| Compound | Space group | Functional | Resistivity times mean free path along best axis [×10⁻¹⁶ Ω m²] |
|---|---|---|---|
| La2HfFe2CN2 | No. 129 | ML-r2SCAN | 24.1 |